Values estimated by a neural network for real and hypothetical materials (not first-principles results).

Calculations on ZrScFe4Si2Ge2 [I4mm] with ML-DFT (r2SCAN) yield a formation energy of -0.46 eV/atom.
With ML-r²SCAN+rVV10, we obtain for ScCoS [F4̄3m] a shear modulus of 83 GPa.
Calculations on InRu₅Sr₄ [P4/mmm] with ML-DFT (r2SCAN) yield an estimated band gap of 0.00 eV.
Calculations on Co2NiSb [Fm-3m] with ML-r²SCAN, quasi-harmonic to first order yield a mean linear thermal expansion at 300 K by r2SCAN of 15.1 10⁻⁶/K.
Calculations on the LaSn₃–AlGaN₂ (0001) interface with ML-r²SCAN with HSE06 band edges (remark: this method failed a lab check) yield an electron barrier of 1.63 eV.
With ML-DFT (r2SCAN), we obtain for AgFe₂Zn₃AlS₈ [I222] an electron effective mass of 6.9 m_e.
With ML-DFT (r2SCAN), we obtain for ordered ZnTe₀.₂₅S₀.₇₅ [I4̄2m] an electronic permittivity of 6.07.
Calculations on Sm3BO3N2 [P-6m2] with ML-DFT (r2SCAN) yield a formation energy of -2.75 eV/atom.
With ML-DFT (r2SCAN), we obtain for amorphous As-Si-S (33 at.% Si and 32 at.% S, balance As) (remark: a learned potential made the glass) a static dielectric constant of 8.5.
Calculations on Al₂ScLaO₆ [Pmn2₁] with ML-r²SCAN, quasi-harmonic to first order yield a mean linear thermal expansion at 300 K by r2SCAN of 7.6 10⁻⁶/K.
Calculations on amorphous SiCaON (24.6 at.% Si, 15.7 at.% Ca, 48.9 at.% O and 10.7 at.% N) with ML-r²SCAN+rVV10 (remark: a learned potential made the glass) yield a formation energy of -2.80 eV/atom.
Calculations on O vacancy (V_O) diffusion in Cd₄Zn₆Si₅O₂₀ [C2/c] (ion charge: -2, path: the easiest) with ML-r²SCAN on a learned potential's paths yield a migration barrier of 1.04 eV.
Calculations on SrMo₃S₁₄P₂ [P2₁/m] with ML-hybrid DFT (HSE06) yield an electronic permittivity of 5.67.
Calculations on the (110) surface plane of Ni₅Ca₆NaAs₆ [P2/m] with ML-DFT (PBEsol) yield a work function of 3.30 eV.
With ML-DFT (r2SCAN), we obtain for the Au₅Sn–InAlP₂ (001) interface an interface energy of 0.27 J/m².
With ML-RPBE, we obtain for the (010) surface plane of Ir₃TiO₈ [Immm] an adsorption energy of C by RPBE of 3.07 eV.